monoclinic As$_{4}$ON$_{6}$ (space group Pc) was studied in ML-r²SCAN+SOC, where its bandgap (r2SCAN, SOC included) equals 2.8 eV.
Within ML-DFT-r2SCAN, a (110) slab of C15 YbNi$_{2}$ is found to have a mean in-plane tensile surface stress of 1.4 N/m.
monoclinic Cu$_{2}$BaSiTe$_{2}$S$_{2}$ (space group C2) was studied in ML-DFT-r2SCAN, where its RI equals 2.7.
orthorhombic La-Fe compound LaFe (space group Cmcm) was studied in ML-DFT-r2SCAN, where its phonon cut-off frequency ν$_{max}$ equals 198 cm⁻¹.
Within ML-r²SCAN+rVV10 shifted to the HSE06 gap, BeZnSeS (space group R3m) is found to have a refractive index perpendicular to the c axis at 589 nm of 2.5.
trigonal Rb$_{3}$LiCr$_{2}$O$_{8}$ (rubidium lithium chromium oxide) (space group P$\bar{3}$m1) was studied in ML-r²SCAN+SOC, where its spin splitting of the valence band equals 0.0 meV.
Within ML-r²SCAN+rVV10 with HSE06 band edges, P on Se's site in SiSe2 (space group Ibam) (in the growth that favours it most) (remark: further charges may be stable) is found to have an E$_{f}$(q = 0, E$_{F}$ = E$_{VBM}$) of 1.2 eV.
orthorhombic Y$_{5}$Si$_{2}$P$_{2}$ (space group Cmce) was studied in ML-r²SCAN+rVV10, where its elastic stiffness C66 equals 35 GPa.